Read every value below as a machine-learned estimate of what the stated method would give, not as a calculation or measurement. Some random noise has been added.

We consider the Au(111)-on-VC(001) (rock salt structure) interface carrying 4.7 atoms/nm² of Ti (remark: this method has passed no lab check, and failed one on pairs that react), for which the ML-predicted r2SCAN+rVV10 interfacial work of separation (both surfaces relaxed, impurity retained by the one that binds it more strongly) is 2.5 J m-2.
According to ML-predicted r2SCAN+rVV10, the film-substrate work of separation (including relaxation, with the impurity remaining on the surface where it is more stable) for a layer of Fe(110) on a substrate of O-terminated PdCoO2(0001) (delafossite structure) with N at 0.17 monolayer coverage sandwiched between them (remark: this method has passed no lab check, and failed one on pairs that react) equals 3.4 J m-2.
Using ML-predicted r2SCAN, we find that the relaxed adhesion energy (work per area to split the interface, minimized over which surface keeps the impurity) for CoSi2(110) (fluorite structure) covered first with C at a coverage of 0.75 ML and then with Sn(100) (remark: not checked against measurements) is 1.05 J m-2.
Q: What is the ML-predicted r2SCAN+rVV10 relaxed adhesion energy (work per area to split the interface, minimized over which surface keeps the impurity) for Au(001) in contact with B-terminated NbB2(0001) (aluminium diboride structure) across an interface containing H at a dose of 7.0e14 cm^-2 (remark: this method has passed no lab check, and failed one on pairs that react)? A: 1.5 J m-2.
For the V(110)/K-terminated KMgF3(001) (cubic perovskite structure) interface with a sheet density of 9.6e14 N atoms per cm² (remark: this method failed a lab check: a work of adhesion's change between two substrates), the relaxed film-substrate work of separation expected from ML-predicted r2SCAN+rVV10 is about 0.6 J m-2.
The ML-predicted r2SCAN relaxed work of separation (impurity left on the energetically preferred surface) for the Ag(111)/NiSi2(111) (fluorite structure) stack with 1/4 ML of C between the layers (remark: not checked against measurements) is 1.2 J m-2.
